Estimates, from a fitted model

For each compound: ML-estimated direct gap [eV]; ML-estimated thermal conductivity [W/(m K)]; ML-estimated Debye θ [K]; ML-estimated volume per atom [Å³/atom]
Ca2Ag3F7 = 5.5, 1.4, 280, 14.41
Hg$_{3}$Se$_{2}$F$_{2}$ = 3.0, 0.47, 141, 20.7
Cs$_{2}$CrS$_{4}$ = 2.1, 0.9, 151, 32.3
Mn2Ga2O5 [P-3m1] = 2.9, 6.5, 483, 11.08
La$_{1.19}$Al$_{0.81}$S$_{3}$ = 2.9, 1.4, 309, 22.7
GeSe0.76S0.24 = 1.3, 1.4, 229, 22.2
orthorhombic bromine trichloride [Cmc2$_{1}$, #36] = 3.3, 1.1, 139, 29.0
Al0.0336Si0.0504Sn0.025Ge0.891 = 0.8, 6.0, 341, 22.8
cubic Mn$_{2}$Os$_{2}$O$_{7}$ [Fd-3m, #227] = 0.36, 5.4, 446, 11.22
RbSnSb = 0.42, 1.2, 168, 38.2